Estimated by a model fitted to DFT

According to ML-r2SCAN+rVV10, fcc nickel(111) with a tetragonal tungsten disilicide (001) overlayer has a work of separation of 4.43 J/m².
At the ML-r2SCAN+rVV10 level, hexagonal nickel antimonide (0001) with a cubic LuRh2(111) overlayer shows a work of separation of 3.46 J/m².
At the ML-r2SCAN+rVV10 level, orthorhombic AlGaN2(010) [wurtzite (10-10)] with a cubic tantalum nitride (100) overlayer (remark: this method failed a lab check: work of separation) shows a work of separation of 2.59 J/m².
At the ML-r2SCAN+rVV10 level, pyrite-type platinum diarsenide (110) with a tetragonal hafnium oxide (100) overlayer shows a work of separation of 1.01 J/m².